Surrogate-model predictions for possibly hypothetical materials (not calculations):

crystal; space group; functional; largest thickness coupling k2 [%]
AlSiSe; Pmn21, No. 31; ML-r²SCAN; 0.27